Values estimated by a neural network for possibly hypothetical materials:

[ML-r²SCAN] Ca2In2Cu4As5 in I4/mmm: K0 = 71 GPa
[ML-r²SCAN+rVV10] monolayer SnS on Ru(10-10): unrelaxed work of separation W_sep = 3.16 J/m2
[ML-r²SCAN] Rb2VRh2Se4 in R3: formation enthalpy = -0.88 eV per atom
[ML-r²SCAN+rVV10] Fm-3m GeTe(100)/Fm-3m Cu(100) junction, coincidence cell 3 (remark: this method failed a lab check): ideal work of separation (W_sep) = 1.70 J/m2
[ML-r²SCAN] V2SiO4 in Fddd, (111) surface: IP = 3.14 eV
[ML-r²SCAN+rVV10] PaO(BO3) in Amm2: estimated band gap = 3.13 eV
[ML-r²SCAN] CuGa5S8 in F-43m: electron effective mass = 0.178 m0
[an ML model of the study of adsorption in HSE06+D4 (starting from r²SCAN's structures)] ZrTeS in P3m1, (11-20) surface plane: E_ads of CO (HSE06+D4) = -0.93 eV